Learned estimates of DFT results (not simulated directly):

Task: estimate the ML-r2SCAN+U result for triclinic BaMn$_{2}$(P$_{2}$S$_{7}$)$_{2}$ (No. 2).
Answer: logarithmic volume derivative of the magnetic moment 0.15

Task: estimate the ML-r2SCAN meta-GGA result for tetragonal La$_{2}$AuMg$_{4}$Ge$_{3}$ (No. 115).
Answer: energy of the lowest plasmon mode 13.0 eV

Task: estimate the ML-r2SCAN meta-GGA result for amorphous Ni$_{55}$Ti$_{28}$Nb$_{15}$P$_{2}$ (remark: a learned potential made the glass).
Answer: average bond length 2.669 Å

Q: What does ML-r2SCAN meta-GGA give for LaGeO2N (Pnma)?
A: The vibrational contribution to the free energy at 1000 K is -229 meV atom⁻¹.